Output of a DFT surrogate (not first-principles results).

Ru(0001) on a V2C(110) substrate
functional: ML-r²SCAN+rVV10
remark: this method failed a lab check
interfacial work of separation: 4.85 J m⁻²

Ni2SeS3 in Cc, neutral S vacancy (V_{S}), S-rich regime
functional: ML-r2SCAN meta-GGA
defect formation energy: 1.26 eV

La35Y5Ti8Zn32 in P4/mmm
functional: ML-r2SCAN meta-GGA
E_f: -0.24 eV per atom

Ge4ZrTi3O12 in I4mm
functional: an ML model of a calculation of effective masses (r²SCAN on HSE06's structure, without spin-orbit coupling)
average hole effective mass: 1.23 m_0

Ca4Te5S in C2/m
functional: ML-r²SCAN+rVV10
predicted Eg: 0.00 eV

Na2Te in Fm-3m
functional: ML-r²SCAN+rVV10
predicted Eg: 2.62 eV

monoclinic TaAs2(100)/N(110) (Fd-3m), coincidence cell 2
functional: ML-r²SCAN+rVV10 with HSE06 band edges
remark: this method failed a lab check
barrier height ΦBn: 3.39 eV

cubic SrMg(111)/tetragonal CuInS2(101)
functional: ML-r²SCAN+rVV10 with HSE06 band edges
remark: this method failed a lab check
barrier height ΦBn: 0.01 eV